Surrogate-model predictions

beta-gallia, B at the Ga position next to Ge at the Ga position by ML-DFT-HSE06 => complex binding energy (B(Ga)[0] + Ge(Ga)[+] → (B(Ga)-Ge(Ga))[+], positive means attraction) 0.08 eV
rhombohedral lanthanum aluminum oxide [R-3c, rhombohedral], Re at the Al position next to a Cu interstitial defect by ML-estimated DFT-HSE06 => complex binding energy (Re(Al)[-] + Cuᵢ[-] → (Re(Al)-Cuᵢ)[2-], positive means attraction) 0.75 eV
2H-tungsten(IV) selenide [P6₃/mmc, hexagonal], La at the W position next to Li at the W position by ML-estimated DFT-HSE06 => complex binding energy (La(W)[+] + Li(W)[0] → (La(W)-Li(W))[+], positive means attraction) 2.04 eV
α-aluminium oxide [R-3c, rhombohedral], As at the O position next to Ca at the Al position by surrogate DFT-HSE06 => complex binding energy (As(O)[2+] + Ca(Al)[-] → (As(O)-Ca(Al))[+], positive means attraction) 1.75 eV